crystal	space group	system	method	remark	result
BaSn0.5Ti0.5O3/YScO3 on SrZr0.5Ti0.5O3(001)	-	-	an ML model of a dielectric-dependent hybrid+SOC	this method failed a lab check	conduction band lineup (second layer measured from the first layer) 1.95 eV
glassy Al2O3-Y2O3-SrO (36 mol% Y2O3 and 19.8 mol% SrO, balance Al2O3)	-	-	ML-r2SCAN+rVV10	a learned potential made the glass	density ρ 4.16 g/cm³
RaAgP3O9	P2_12_12_1	point defect Ra_i	ML-DFT-HSE06	further charges may be stable	trap level E_t − E_v (0/+1) 3.69 eV
orthorhombic CsO(010) deposited on orthorhombic TlF(100), coincidence cell 2	-	-	ML-r2SCAN+rVV10 with HSE06 band edges	-	valence band lineup (film measured from the substrate) 2.32 eV
Mo2Ga2O	P6_3/mmc	-	ML-DFT-r2SCAN	-	resistivity ρ at 300 K 40.3 μΩ-cm
FeSi2NiMo8C2	Cmm2	-	ML-DFT-r2SCAN	-	intraband plasma frequency 2.42 eV
Ba4Ga4GeOsPd	P-4m2	-	ML-DFT-r2SCAN	-	estimated energy band gap 0.00 eV
YGaO3/LaGaO3 on Na0.5Ag0.5SbO3(001)	-	-	an ML model of a dielectric-dependent hybrid+SOC	this method failed a lab check	valence band lineup (first layer measured from the second layer) -0.05 eV